Estimated by a model fitted to DFT

## cubic MgAl₂O₄(100) covered by cubic PbS(100)
ML-estimated r²SCAN+rVV10 results
work of separation: 1.25 J/m²